Crystal & Symmetry & Method & Plasma frequency [eV] \\
\hline
ScCr$_6$IrTe$_{12}$ & P$\bar{3}$1m & ML-r²SCAN & 1.51 \\
Zr$_2$CoAs$_2$ & P$\bar{3}$m1 & ML-r²SCAN & 2.52 \\
SrCaMg$_4$Zn$_3$ & Fm$\bar{3}$m & ML-r²SCAN & 4.36 \\
CoPd5Sb3 & Amm2 & ML-r²SCAN & 2.95 \\
LaCaFe2C3 & Cm & ML-r²SCAN & 1.56 \\
VOs3Sb4 & P2/m & ML-r²SCAN & 2.97 \\
Sr3Ni4Al4 & I-4m2 & ML-r²SCAN & 3.12 \\
AlCo$_2$Si$_3$Ni$_2$Ru$_4$ & P$\bar{6}$m2 & ML-r²SCAN & 2.81 \\
La2Au3Al & Pmm2 & ML-r²SCAN & 3.90 \\
CaFeAl$_{11}$ & C2/m & ML-r²SCAN & 4.35 \\
ThBrCl & P2$_1$/m & ML-r²SCAN+rVV10 & 2.26 \\
MgTi2In2 & P4/mbm & ML-r²SCAN & 1.50 \\
SrAuZnAl$_2$ & I$\bar{4}$m2 & ML-r²SCAN & 5.83 \\
Zn$_{18}$Cu$_6$Ag$_3$B$_4$Pd$_6$ & P$\bar{1}$ & ML-r²SCAN & 4.41 \\
Ca$_3$Ni$_4$Sn$_2$ & C2/m & ML-r²SCAN & 3.68 \\
Fe$_6$GaAl & P4/mmm & ML-r²SCAN & 5.05 \\
BaMg$_6$Ag$_2$ & P4/mmm & ML-r²SCAN & 5.66 \\
YZn$_3$GePd$_{18}$ & P$\bar{3}$m1 & ML-r²SCAN & 3.60 \\
HfRhAl$_2$ & Pbca & ML-r²SCAN & 2.43 \\
CuAgTe3Se & P2/c & ML-r²SCAN+rVV10 & 2.12 \\
Y6Sc2In & P42/mnm & ML-r²SCAN & 1.47 \\
V3FeAs4 & Pm & ML-r²SCAN & 1.26 \\
TbCo3Si2Ge2 & I4/mmm & ML-r²SCAN & 3.68 \\
Ti4AlRu5 & P4/mmm & ML-r²SCAN & 4.30 \\